Properties predicted by machine learning

We ran ML-RPBE on AlHf4N3(10-10) surface [P63/mmc, No. 194] and found that its RPBE adsorption energy of H is -0.64 eV.